Estimated by a model fitted to DFT

At the estimated HSE06 level, a chlorine–gold defect pair (Cl<sub>i</sub>–Au<sub>Si</sub>) in silicon (Si) shows a pair binding energy (E<sub>F</sub> = E<sub>v</sub> + E<sub>g</sub>/2, positive means attraction) of 1.14 eV.
According to ML-estimated HSE06, a sodium–boron defect pair (Na<sub>In</sub>–B<sub>In</sub>) in indium phosphide (InP) has a pair binding energy (B<sub>In</sub><sup>×</sup> + Na<sub>In</sub>′′ ⇌ (B<sub>In</sub>-Na<sub>In</sub>)′′, positive means attraction) of 0.2 eV.
According to ML-HSE06, Se on N's site next to Y on Si's site in Si2N2O [Cmc21] has a pair binding energy (neutral pair from neutral constituents, positive means attraction) of 5.23 eV.
At the estimated HSE06 level, a magnesium divacancy (Vac<sub>Mg</sub>–Vac<sub>Mg</sub>) in magnesium oxide (MgO) shows a pair binding energy (neutral pair from neutral constituents, positive means attraction) of 1.71 eV.
At the estimated HSE06 level, a chlorine–calcium defect pair (Cl<sub>i</sub>–Ca<sub>Zr</sub>) in monoclinic zirconia [P2<sub>1</sub>/c] shows a pair binding energy (Fermi level at the host's own trapped hole's level, positive means attraction) of 0.73 eV.
According to ML-HSE06, a hafnium–aluminum defect pair (Hf<sub>Ga</sub>–Al<sub>Ga</sub>) in gallium nitride (GaN) has a pair binding energy (Al<sub>Ga</sub><sup>×</sup> + Hf<sub>Ga</sub><sup>•</sup> ⇌ (Al<sub>Ga</sub>-Hf<sub>Ga</sub>)<sup>•</sup>, positive means attraction) of 0.02 eV.
According to ML-estimated HSE06, F on O's site next to Ta on Al's site in θ-Al2O3 [C2/m] has a pair binding energy (neutral pair from neutral constituents, positive means attraction) of 1.37 eV.
According to ML-HSE06, a nickel–vacancy defect pair (Ni<sub>i</sub>–Vac<sub>Ga</sub>) in β-gallium oxide [C2/m] has a pair binding energy (Vac<sub>Ga</sub>′ + Ni<sub>i</sub><sup>••</sup> ⇌ (Vac<sub>Ga</sub>-Ni<sub>i</sub>)<sup>•</sup>, positive means attraction) of 3.05 eV.
According to ML-estimated HSE06, a vacancy–selenium defect pair (Vac<sub>O</sub>–Se<sub>O</sub>) in cassiterite (tin dioxide) has a pair binding energy (Se<sub>O</sub><sup>••</sup> + Vac<sub>O</sub><sup>••</sup> ⇌ (Se<sub>O</sub>-Vac<sub>O</sub>)<sup>••••</sup>, positive means attraction) of -0.5 eV.
At the ML-predicted HSE06 level, La on Zn's site next to N on O's site in wurtzite ZnO [P63mc] shows a pair binding energy (La<sub>Zn</sub><sup>•</sup> + N<sub>O</sub>′ ⇌ (La<sub>Zn</sub>-N<sub>O</sub>)<sup>×</sup>, positive means attraction) of 0.64 eV.
At the ML-estimated HSE06 level, a carbon–sulfur defect pair (C<sub>i</sub>–S<sub>O</sub>) in bixbyite indium oxide shows a pair binding energy (neutral pair from neutral constituents, positive means attraction) of 0.38 eV.
At the ML-HSE06 level, a scandium–iron defect pair (Sc<sub>Al</sub>–Fe<sub>Al</sub>) in aluminum nitride (AlN) shows a pair binding energy (neutral pair from neutral constituents, positive means attraction) of 0.05 eV.
At the ML-predicted HSE06 level, a nitrogen–lutetium defect pair (N<sub>O</sub>–Lu<sub>Hf</sub>) in baddeleyite-type hafnium oxide shows a pair binding energy (Lu<sub>Hf</sub><sup>×</sup> + N<sub>O</sub><sup>•••••</sup> ⇌ (Lu<sub>Hf</sub>-N<sub>O</sub>)<sup>•••••</sup>, positive means attraction) of 1.25 eV.
At the ML-HSE06 level, a nitrogen–carbon defect pair (N<sub>Te</sub>–C<sub>Te</sub>) in zinc telluride (ZnTe) shows a pair binding energy (C<sub>Te</sub><sup>×</sup> + N<sub>Te</sub>′ ⇌ (C<sub>Te</sub>-N<sub>Te</sub>)′, positive means attraction) of 0.18 eV.
According to estimated HSE06, a titanium–tellurium defect pair (Ti<sub>Ga</sub>–Te<sub>P</sub>) in gallium phosphide (GaP) has a pair binding energy (E<sub>F</sub> = E<sub>v</sub> + E<sub>g</sub>/2, positive means attraction) of 0.28 eV.
At the ML-predicted HSE06 level, a boron–boron defect pair (B<sub>Si</sub>–B<sub>Si</sub>) in zirconium silicate (ZrSiO<sub>4</sub>) [I4<sub>1</sub>/amd] shows a pair binding energy (neutral pair from neutral constituents, positive means attraction) of 1.31 eV.
According to ML-estimated HSE06, Mo on Si's site next to interstitial Ni in 4H-SiC [P63mc] has a pair binding energy (neutral pair from neutral constituents, positive means attraction) of 0.69 eV.
At the ML-HSE06 level, F on As's site next to W on B's site in cubic BAs [F-43m] shows a pair binding energy (F<sub>As</sub><sup>•</sup> + W<sub>B</sub><sup>•</sup> ⇌ (F<sub>As</sub>-W<sub>B</sub>)<sup>••</sup>, positive means attraction) of 2.15 eV.
According to surrogate HSE06, Al on C's site next to Bi on C's site in C [Fd-3m] has a pair binding energy (E<sub>F</sub> = E<sub>v</sub> + E<sub>g</sub>/2, positive means attraction) of 1.02 eV.
According to ML-estimated HSE06, a tellurium–selenium defect pair (Te<sub>S</sub>–Se<sub>S</sub>) in molybdenite (molybdenum disulfide) [P6<sub>3</sub>/mmc] has a pair binding energy (neutral pair from neutral constituents, positive means attraction) of -0.11 eV.
At the ML-estimated HSE06 level, a chromium–germanium defect pair (Cr<sub>i</sub>–Ge<sub>Al</sub>) in rhombohedral perovskite lanthanum aluminate shows a pair binding energy (Ge<sub>Al</sub><sup>×</sup> + Cr<sub>i</sub>′ + e⁻ ⇌ (Ge<sub>Al</sub>-Cr<sub>i</sub>)′′, positive means attraction) of 0.54 eV.
At the ML-estimated HSE06 level, a cobalt–vacancy defect pair (Co<sub>i</sub>–Vac<sub>Sc</sub>) in cubic scandium oxide shows a pair binding energy (neutral pair from neutral constituents, positive means attraction) of 7.67 eV.
According to surrogate HSE06, a sulfur–boron defect pair (S<sub>O</sub>–B<sub>Ti</sub>) in tetragonal strontium titanate has a pair binding energy (neutral pair from neutral constituents, positive means attraction) of 1.43 eV.
At the estimated HSE06 level, a tungsten–tellurium defect pair (W<sub>Ga</sub>–Te<sub>As</sub>) in gallium arsenide (GaAs) shows a pair binding energy (Te<sub>As</sub><sup>•</sup> + W<sub>Ga</sub>′ ⇌ (Te<sub>As</sub>-W<sub>Ga</sub>)<sup>×</sup>, positive means attraction) of 0.72 eV.